Crystal & Space group & Theory & Static permittivity \\
\hline
Lu4Nb3NiO14 & Cmm2, no. 35 & ML-HSE & 34.6 \\
Cr2(SO4)3 & R-3 & ML-r2SCAN+U and HSE06 & 6.37 \\